Machine-learning estimates, not calculations

I4/mmm ZrH2(112) on Pbcm TlF(100)
functional: ML-predicted r²SCAN+rVV10
remark: this method failed a lab check: work of separation
W_sep: 0.7 J m⁻²